Calculated results with some random noise added

approximate HSE06 run on zinc-blende AlAs, As vacancy beside an O atom occupying an As site (remark: the host may rearrange around O_As–v_As(+2); O_As–v_As can rearrange into a lower defect) finished: binding energy for E_F pinned at the valence band's top = -0.41 eV
approximate HSE06 run on monoclinic HfO2, Si_Hf substitution paired with an extra, interstitial oxygen atom finished: binding energy (positive if they attract) (Fermi level at mid-gap) = 0.97 eV
approximate r2SCAN run on rock-salt ZrN, N-site C with an adjacent N vacancy finished: migration energy (in all three dimensions) = 4.62 eV
approximate HSE06 run on wurtzite GaN in P63mc, nearest-neighbor pair of Ca on the Ga site and As substituting for N (remark: As_N–Ca_Ga can rearrange into a lower defect) finished: transition level above valence band (0/-1) = 0.75 eV
approximate HSE06 run on bixbyite In2O3, vacancy of In next to interstitial H (remark: the host may rearrange around v_In–H_i(+1)) finished: transition level above valence band (+1/-2) = 1.64 eV
approximate r2SCAN run on BN, 0 state of mobile interstitial Co, zinc-blende, unpaired electrons: 1 finished: hopping barrier for long-range diffusion (in all three dimensions) = 1.13 eV
approximate HSE06 run on monoclinic ZrO2 in P21/c, Sr_Zr-H_i complex finished: pair binding energy at total charge -1 = 0.54 eV
approximate HSE06 run on α-quartz SiO2 in P3221, Zr_Si substitutional defect immediately neighbouring interstitial K (remark: the host may rearrange around Zr_Si–K_i(-1); Zr_Si–K_i(-1) may not be converged; the host may rearrange around K_i(-1)) finished: complex binding energy with E_F at the conduction band's bottom = -0.17 eV